* Zn0.8125Cd0.1875S/gallium arsenide heterojunction, strained to Zn0.6875Mg0.3125S (001): ML-HSE06 with spin–orbit coupling (remark: this method failed a lab check) conduction band discontinuity ΔEc (positive if higher in GaAs) 0.08 eV
* Si0.125Ge0.875/Ge on GaAs(001): ML-HSE06 with spin–orbit coupling (remark: this method failed a lab check) conduction band discontinuity ΔEc (positive if higher in Ge) -0.02 eV
* Si0.65625Ge0.34375/Si0.3125Ge0.6875 on GaAs(001): ML-HSE06 with spin–orbit coupling (remark: this method failed a lab check) conduction band discontinuity ΔEc (positive if higher in Si0.3125Ge0.6875) 0.33 eV
* In0.25Al0.25Ga0.5As/Si0.9375Sn0.0625 heterojunction, strained to GaAs (110): ML-HSE06 with spin–orbit coupling (remark: this method failed a lab check) conduction band discontinuity ΔEc (positive if higher in Si0.9375Sn0.0625) -0.39 eV
* Al0.1875Ga0.8125N/In0.1875Ga0.8125N heterojunction, strained to GaN (10−10): ML-HSE06 with spin–orbit coupling (remark: this method failed a lab check) conduction band discontinuity ΔEc (positive if higher in In0.1875Ga0.8125N) -0.65 eV
* Hg0.5Zn0.5S/silicon heterojunction, strained to GaAs (001): ML-HSE06 with spin–orbit coupling (remark: this method failed a lab check) conduction band discontinuity ΔEc (positive if higher in Si) 0.18 eV
* InAs0.4375P0.5625/In0.25Al0.75As0.5625Sb0.4375 on InP(001): ML-HSE06 with spin–orbit coupling (remark: this method failed a lab check) conduction band discontinuity ΔEc (positive if higher in In0.25Al0.75As0.5625Sb0.4375) 0.91 eV
* In0.9375Ga0.0625As0.5625P0.4375/In0.3125Al0.6875As heterojunction, strained to GaSb (001): ML-HSE06 with spin–orbit coupling (remark: this method failed a lab check) conduction band discontinuity ΔEc (positive if higher in In0.3125Al0.6875As) 0.68 eV
* In0.1875Al0.8125Sb/In0.75Al0.125Ga0.125As0.75Sb0.25 on InAs(001): ML-HSE06 with spin–orbit coupling (remark: this method failed a lab check) conduction band discontinuity ΔEc (positive if higher in In0.75Al0.125Ga0.125As0.75Sb0.25) -1.11 eV
* In0.9375Ga0.0625P/Al0.375Ga0.625As0.8125P0.1875 heterojunction, strained to GaP0.3125Sb0.6875 (001): ML-HSE06 with spin–orbit coupling (remark: this method failed a lab check) conduction band discontinuity ΔEc (positive if higher in Al0.375Ga0.625As0.8125P0.1875) 0.31 eV
* In0.375Ga0.625As0.3125P0.6875/In0.8125Al0.1875As0.75P0.25 heterojunction, strained to GaAs (001): ML-HSE06 with spin–orbit coupling (remark: this method failed a lab check) conduction band discontinuity ΔEc (positive if higher in In0.8125Al0.1875As0.75P0.25) -0.27 eV
* GaSb/In0.1875Ga0.8125As0.0625Sb0.9375 on GaSb(110): ML-HSE06 with spin–orbit coupling (remark: this method failed a lab check) conduction band discontinuity ΔEc (positive if higher in In0.1875Ga0.8125As0.0625Sb0.9375) -0.15 eV
* AlAs/AlP0.9375Sb0.0625 on GaP(001): ML-HSE06 with spin–orbit coupling (remark: this method failed a lab check) conduction band discontinuity ΔEc (positive if higher in AlP0.9375Sb0.0625) -0.14 eV
* In0.0625Ga0.9375N/In0.25Ga0.75N heterojunction, strained to Al0.1875Ga0.8125N (0001): ML-HSE06 with spin–orbit coupling (remark: this method failed a lab check) conduction band discontinuity ΔEc (positive if higher in In0.25Ga0.75N) -0.51 eV
* GaAs0.5625P0.4375/Al0.0625Ga0.9375As heterojunction, strained to GaAs (001): ML-HSE06 with spin–orbit coupling (remark: this method failed a lab check) conduction band discontinuity ΔEc (positive if higher in Al0.0625Ga0.9375As) -0.22 eV
* Si/Si on Si0.75Ge0.25(001): ML-HSE06 with spin–orbit coupling (remark: this method failed a lab check) conduction band discontinuity ΔEc (positive if higher in the second layer) 0.00 eV
* In0.6875Al0.3125As/GaAs0.875Sb0.125 heterojunction, strained to GaSb (001): ML-HSE06 with spin–orbit coupling (remark: this method failed a lab check) conduction band discontinuity ΔEc (positive if higher in GaAs0.875Sb0.125) -0.20 eV
* gallium antimonide/In0.625Al0.375P0.5Sb0.5 heterojunction, strained to GaSb (001): ML-HSE06 with spin–orbit coupling (remark: this method failed a lab check) conduction band discontinuity ΔEc (positive if higher in In0.625Al0.375P0.5Sb0.5) 0.04 eV
* aluminum antimonide/Al0.75Ga0.25Sb heterojunction, strained to Al0.1875Ga0.8125Sb (110): ML-HSE06 with spin–orbit coupling (remark: this method failed a lab check) conduction band discontinuity ΔEc (positive if higher in Al0.75Ga0.25Sb) 0.01 eV
* Zn0.875Cd0.125Se/Zn0.8125Cd0.1875Se heterojunction, strained to Zn0.875Cd0.125Se (001): ML-HSE06 with spin–orbit coupling (remark: this method failed a lab check) conduction band discontinuity ΔEc (positive if higher in Zn0.8125Cd0.1875Se) -0.07 eV
* Zn0.5625Cd0.4375Se/ZnS0.3125Te0.6875 heterojunction, strained to InP (001): ML-HSE06 with spin–orbit coupling (remark: this method failed a lab check) conduction band discontinuity ΔEc (positive if higher in ZnS0.3125Te0.6875) 0.67 eV
* AlAs0.75Sb0.25/MgS0.8125Se0.1875 on GaAs(001): ML-HSE06 with spin–orbit coupling (remark: this method failed a lab check) conduction band discontinuity ΔEc (positive if higher in MgS0.8125Se0.1875) 0.21 eV
* Hg0.125Mg0.875S0.75Te0.25/In0.25Al0.75As heterojunction, strained to InP (110): ML-HSE06 with spin–orbit coupling (remark: this method failed a lab check) conduction band discontinuity ΔEc (positive if higher in In0.25Al0.75As) 0.27 eV
* GaAs0.5Sb0.5/InP on GaAs0.375Sb0.625(110): ML-HSE06 with spin–orbit coupling (remark: this method failed a lab check) conduction band discontinuity ΔEc (positive if higher in InP) -0.11 eV
* In0.5Ga0.5As/In0.1875Ga0.8125As0.625P0.375 heterojunction, strained to InP (001): ML-HSE06 with spin–orbit coupling (remark: this method failed a lab check) conduction band discontinuity ΔEc (positive if higher in In0.1875Ga0.8125As0.625P0.375) 0.27 eV
* cadmium selenide/Zn0.625Cd0.375Se0.375Te0.625 heterojunction, strained to InSb (110): ML-HSE06 with spin–orbit coupling (remark: this method failed a lab check) conduction band discontinuity ΔEc (positive if higher in Zn0.625Cd0.375Se0.375Te0.625) 0.45 eV
* In0.9375Ga0.0625As/gallium phosphide heterojunction, strained to AlSb (001): ML-HSE06 with spin–orbit coupling (remark: this method failed a lab check) conduction band discontinuity ΔEc (positive if higher in GaP) 0.31 eV
* In0.3125Ga0.6875As0.75Sb0.25/MgS0.4375Se0.5625 heterojunction, strained to GaSb (001): ML-HSE06 with spin–orbit coupling (remark: this method failed a lab check) conduction band discontinuity ΔEc (positive if higher in MgS0.4375Se0.5625) 1.12 eV
* In0.0625Al0.4375Ga0.5P/aluminum arsenide heterojunction, strained to GaAs (001): ML-HSE06 with spin–orbit coupling (remark: this method failed a lab check) conduction band discontinuity ΔEc (positive if higher in AlAs) 0.15 eV
* Al0.0625Ga0.9375As0.4375Sb0.5625/In0.375Al0.625As on GaAs0.5625Sb0.4375(001): ML-HSE06 with spin–orbit coupling (remark: this method failed a lab check) conduction band discontinuity ΔEc (positive if higher in In0.375Al0.625As) 0.10 eV
* In0.3125Ga0.6875As/GaAs0.875Sb0.125 heterojunction, strained to GaSb (001): ML-HSE06 with spin–orbit coupling (remark: this method failed a lab check) conduction band discontinuity ΔEc (positive if higher in GaAs0.875Sb0.125) 0.11 eV
* Zn0.3125Cd0.6875Se/magnesium selenide heterojunction, strained to ZnSe (110): ML-HSE06 with spin–orbit coupling (remark: this method failed a lab check) conduction band discontinuity ΔEc (positive if higher in MgSe) 0.96 eV